Cd(0001) deposited on NiSi(011) (MnP type) / ML-r2SCAN+rVV10 (remark: this method failed a lab check) / ideal work of separation (W_sep) 1.57 J m-2
Cu3Au(111) deposited on BeO(10−10) (wurtzite type) / ML-r2SCAN+rVV10 (remark: this method failed a lab check) / ideal work of separation (W_sep) 0.65 J m-2